Estimates for ideal, clean interfaces

When hexagonal Nb2AlC(0001)/TiO2(101) [P4_2/mnm] is calculated with estimated r2SCAN+rVV10 (remark: this method failed a lab check: work of separation), the work of separation (WoS) is 3.1 J/m2.

We ran estimated r2SCAN+rVV10 on tetragonal TaO2(101)/cubic Na(111) and found that its work of separation (WoS) is 0.9 J/m2.

When hexagonal WN(10-10)/tetragonal Ni3P(110) is calculated with estimated r2SCAN+rVV10, the work of separation (WoS) is 1.5 J/m2.

When cubic Au(110)/tetragonal KInTe2(100) is calculated with estimated r2SCAN+rVV10 (remark: this method failed a lab check: work of separation), the work of separation (WoS) is 0.8 J/m2.

We ran estimated r2SCAN+rVV10 on I4/mcm Zr2Ni(101) on Pna21 CdP2(010) (remark: this method failed a lab check: work of separation) and found that its work of separation (WoS) is 2.3 J/m2.

When cubic MgCu2(100)/hexagonal Ti(10-10) is calculated with estimated r2SCAN+rVV10, the work of separation (WoS) is 3.4 J/m2.

We ran estimated r2SCAN+rVV10 on W(111) [Im-3m]/cubic Co(110) and found that its work of separation (WoS) is 5.1 J/m2.

When cubic ScPd3(100)/tetragonal TaNi2(112) is calculated with estimated r2SCAN+rVV10, the work of separation (WoS) is 4.1 J/m2.

When orthorhombic BaTiO3(010)/orthorhombic CaZrO3(100) is calculated with estimated r2SCAN+rVV10, the work of separation (WoS) is 2.7 J/m2.

We ran estimated r2SCAN+rVV10 on cubic TiTc(111)/rhombohedral InF3(01-12) (remark: this method failed a lab check: work of separation) and found that its work of separation (WoS) is 2.3 J/m2.

When hexagonal NiSb(10-10)/rhombohedral NaN3(01-12) is calculated with estimated r2SCAN+rVV10 (remark: this method failed a lab check: work of separation), the work of separation (WoS) is 0.2 J/m2.

When P-6m2 TaN(10-10) on P6/mmm LaZn5(10-10) is calculated with estimated r2SCAN+rVV10, the work of separation (WoS) is 2.2 J/m2.

When a Zr(0001) coating on Al-terminated V2AlC(0001) is calculated with estimated r2SCAN+rVV10 (remark: this method has passed no lab check, and failed one on pairs that react), the interfacial cleavage energy is 3.5 J/m2.

When tetragonal Mo3B2(100)/tetragonal CdZnTe2(001) [zincblende (100)] is calculated with estimated r2SCAN+rVV10 (remark: this method failed a lab check: work of separation), the work of separation (WoS) is 2.5 J/m2.

When cubic C(111)/tetragonal MgF2(100) is calculated with estimated r2SCAN+rVV10, the work of separation (WoS) is 1.1 J/m2.

When orthorhombic IrGe(011)/tetragonal Ba2PbO4(110) is calculated with estimated r2SCAN+rVV10 (remark: this method failed a lab check: work of separation), the work of separation (WoS) is 1.7 J/m2.